Machine-learning estimates, not calculations

ML-predicted r²SCAN+rVV10 run on rhombohedral barium hexafluoronickelate(IV) (11-20)/monoclinic HgCdO2(100) interface finished: ideal work of separation = 0.55 J m-2
ML-predicted r²SCAN+rVV10 run on tetragonal Ta2Ni(110)/hexagonal tungsten diselenide (0001) interface (remark: this method failed a lab check: work of separation) finished: ideal work of separation = 1.44 J m-2
ML-predicted r²SCAN+rVV10 run on monoclinic tantalum ditelluride (20-1)/rhombohedral thallium bismuth sulfide (10-14) interface (remark: this method failed a lab check: work of separation) finished: ideal work of separation = 0.39 J m-2
ML-predicted r²SCAN+rVV10 run on α-CdP2(100)/tetragonal barium calcium tungstate (001) interface finished: ideal work of separation = 0.71 J m-2
ML-predicted r²SCAN+rVV10 run on orthorhombic bismuth vanadate (001)/rhombohedral RbSmSe2(10-14) interface finished: ideal work of separation = 0.66 J m-2
ML-predicted r²SCAN+rVV10 run on hexagonal cadmium sulfide (10-10)/cubic calcium oxide (100) interface finished: ideal work of separation = 0.68 J m-2
ML-predicted r²SCAN+rVV10 run on tetragonal dinickel boride (211)/monoclinic Ni3Sn4(100) interface finished: ideal work of separation = 3.13 J m-2
ML-predicted r²SCAN+rVV10 run on tetragonal hafnium dihydride (112)/tetragonal Ba2OTe(001) interface (remark: this method failed a lab check: work of separation) finished: ideal work of separation = 0.89 J m-2
ML-predicted r²SCAN+rVV10 run on rhombohedral Ti5Al2C3(0001)/scheelite calcium tungstate (001) interface (remark: this method failed a lab check: work of separation) finished: ideal work of separation = 2.52 J m-2
ML-predicted r²SCAN+rVV10 run on cubic hafnium oxide (110)/monoclinic Cu2SiS3(010) interface finished: ideal work of separation = 1.94 J m-2
ML-predicted r²SCAN+rVV10 run on tetragonal tantalum arsenide (103)/rhombohedral PdCoO2(01-15) interface finished: ideal work of separation = 2.34 J m-2
ML-predicted r²SCAN+rVV10 run on P63/mmc Ti2AlC(0001) on Pm-3m Ti3InN(111) finished: ideal work of separation = 4.92 J m-2